These calculated values have been blurred a little, so none is exact

Q: What does approximate r2SCAN give for interstitial Fe diffusion in SiC [F-43m] (3C, charge +2) (remark: At the highest saddle the closed shell isn't the lowest electronic state; If the spin changes on the way, to 4 unpaired electrons, the barrier in r2SCAN could be as low as 2.76 eV; If the spin changes on the way, to 4 unpaired electrons, the barrier in HSE06 could be as low as 2.55 eV; If the spin changes on the way, to 2 unpaired electrons, the barrier in r2SCAN in the smaller cell could be as low as 2.86 eV)?
A: The long-range migration barrier (in all three dimensions) is 3.06 eV.

Task: estimate the approximate HSE06 result for the nearest-neighbour configuration of the B_Si substitutional defect and Sn at a site normally held by Si in low quartz (SiO2) (remark: the host may rearrange around B_Si–Sn_Si(-3); B_Si–Sn_Si(-3) may not be converged).
Answer: thermodynamic charge transition level (-1/-3) from the valence band 7.24 eV

Task: estimate the approximate HSE06 result for the Ga_Zr substitutional defect in the first coordination shell of Hf at a site normally held by Zr in monoclinic ZrO2 [P21/c].
Answer: binding energy for all-neutral constituents 0.36 eV

Task: estimate the approximate HSE06 result for the Zr_In-V_O pair in bixbyite In2O3 [Ia-3].
Answer: (+2/+1) level measured from the valence band maximum 2.46 eV

Q: What does approximate HSE06 give for the V_Hf-V_O pair in hafnon (HfSiO4)?
A: The location of ε(-2/-3) above the valence band edge is 4.57 eV.

Q: What does approximate HSE06 give for a complex of substitutional Sr on the Hf sublattice and a Sr_Hf substitution in polar orthorhombic HfO2?
A: The thermodynamic 0/-1 level above the valence band is 0.95 eV.

Task: estimate the approximate HSE06 result for Zn on the Ga sublattice directly beside the Mg_Ga substitutional defect in monoclinic Ga2O3 (remark: the host may rearrange around Mg_Ga–Zn_Ga(+1)).
Answer: binding energy (positive if they attract) (Mg_Ga(0) + Zn_Ga(+1) → Mg_Ga–Zn_Ga(+1)) 0.3 eV

Q: What does approximate HSE06 give for the 1NN complex of an empty Si lattice site with Sn occupying one Si site in diamond cubic Si [Fd-3m] (remark: the host may rearrange around v_Si(-2))?
A: The Fermi-level-dependent binding energy at the conduction band's bottom is 1.49 eV.

Task: estimate the approximate HSE06 result for the Hf_Al-N_i pair in wurtzite AlN.
Answer: energy lowering upon pairing, Hf_Al(+1) + N_i(-3) → Hf_Al–N_i(-2) 2.89 eV

Q: What does approximate HSE06 give for the Al_Zn-Sn_In complex in InGaZnO4 [P2/m] (an ordered alloy)?
A: The binding energy (positive if they attract) (Fermi level at the conduction band's bottom) is -0.14 eV.

Q: What does approximate HSE06 give for the first-neighbour pair formed by the Sc_Hf substitutional defect and one Ti atom in place of a host Hf atom in Hf0.5Zr0.5O2 in hafnia's polar orthorhombic form, with Hf and Zr in alternate (001) planes?
A: The energy released by the reaction Sc_Hf(-1) + Ti_Hf(-2) → Sc_Hf–Ti_Hf(-3) is -0.75 eV.

Task: estimate the approximate HSE06 result for Ge on La's site next to Zr on La's site in hexagonal La2O3 [P-3m1] (remark: the host may rearrange around Ge_La–Zr_La(+3)).
Answer: transition level above valence band (+3/+2) 0.33 eV

Task: estimate the approximate HSE06 result for the N-on-O substitution next to the H_i defect in quartz-type GeO2 (remark: the host may rearrange around N_O(+2)).
Answer: binding energy evaluated at the host's own trapped hole's level -1.87 eV

Q: What does approximate HSE06 give for Be on Ga's site next to a vacancy of Ga in zinc-blende GaAs [F-43m] (remark: Be_Ga–v_Ga can rearrange into a lower defect; v_Ga can rearrange into a lower defect)?
A: The binding energy (positive if they attract) (Be_Ga(-1) + v_Ga(-3) → Be_Ga–v_Ga(-4)) is -0.96 eV.

Task: estimate the approximate HSE06 result for B on N's site next to B on N's site in h-BN (remark: B_N(+1) may not be converged).
Answer: energy gain upon B_N(0) + B_N(+1) → B_N–B_N(+1) 3.46 eV

Task: estimate the approximate HSE06 result for an interstitial H atom in the first coordination shell of P substituting for Te in cubic ZnTe.
Answer: binding energy with the Fermi level at the conduction band's bottom -0.28 eV

Task: estimate the approximate HSE06 result for F on the O site beside Ca at an Al site in α-Al2O3.
Answer: binding energy (positive if they attract) (Fermi level at the conduction band's bottom) -0.02 eV

Q: What does approximate HSE06 give for the Si-on-Ge substitution directly beside substitutional Sn on the Ge site in germanium?
A: The binding energy (positive if they attract) (between neutral defects) is 0.5 eV.

Q: What does approximate HSE06 give for the F_S substitutional defect as a nearest neighbour of the F_S substitutional defect in bulk 2H-MoS2?
A: The ε(0/-1) − E_V is 1.29 eV.

Q: What does approximate HSE06 give for Cl in interstitial configuration with charge +1 in zinc-blende BAs?
A: The migration enthalpy (in all three dimensions) is 1.77 eV.

Task: estimate the approximate HSE06 result for the V_Si-H_i pair in ZrSiO4 [I41/amd] (remark: the host may rearrange around v_Si–H_i(0); v_Si(0) can rearrange into a lower defect; the host may rearrange around v_Si(0); v_Si can rearrange into a lower defect).
Answer: neutral-state association energy 6.35 eV

Q: What does approximate HSE06 give for the nearest-neighbour configuration of Mg occupying one Ga site and Li occupying one Ga site in wurtzite GaN [P63mc]?
A: The complex binding energy for total charge -2 is -0.26 eV.

Q: What does approximate r2SCAN give for the Sc_Cd-V_Cd pair [-1] in CdTe (zinc-blende)?
A: The energy barrier for diffusion (excluding formation) (in all three dimensions) is 0.98 eV.

Task: estimate the approximate HSE06 result for aluminum replacing a zinc atom paired with a missing zinc atom in zinc-blende ZnSe.
Answer: E(0/-1) − E_VBM -0.01 eV

Task: estimate the approximate r2SCAN result for Na on Zn moving with a neighbouring V_Zn [-3] in ZnO (wurtzite) (remark: The guest and the vacancy have formal charges of one sign, so they may repel, and be kept together only by the definition).
Answer: migration barrier (within the (0 0 1) plane) 0.89 eV

Q: What does approximate HSE06 give for a Ta atom occupying a Sn site next to a vacant Sn site in rutile SnO2 (remark: the host may rearrange around Ta_Sn–v_Sn(0); Ta_Sn–v_Sn can rearrange into a lower defect)?
A: The 0/-2 ionization level above the VBM is 1.87 eV.

Q: What does approximate HSE06 give for a single O atom replacing P adjacent to the O_P substitutional defect in zinc-blende InP?
A: The E_B (neutral) is 1.02 eV.

Task: estimate the approximate HSE06 result for O on F's site next to O on F's site in CaF2 [Fm-3m] (remark: the host may rearrange around O_F(+1)).
Answer: reaction energy gain for O_F(+1) + O_F(+1) → O_F–O_F(+2) 3.55 eV

Task: estimate the approximate HSE06 result for a complex of O at a N site and O replacing a N atom in β-Si3N4 (remark: the host may rearrange around O_N–O_N(-2)).
Answer: ε(0/-2) − E_V 4.32 eV